Surrogate-model predictions

Crystal	Symmetry	Case	Method	Pairing energy (isolated defects minus complex) for (W_Hf-Co_i) (q = -5) from W_Hf (q = -4) + Co_i (q = -1) [eV]
HfSiO4	I41/amd	W on Hf's site next to interstitial Co	ML-estimated HSE	1.32